Estimates from a network trained on simulations.

## Sc8Pd2Pt (C2/m)
ML-r2SCAN results
plasma energy: 1.74 eV

## TmMgFe7Pt7Au16 (P4mm)
ML-r2SCAN results
plasma energy: 4.51 eV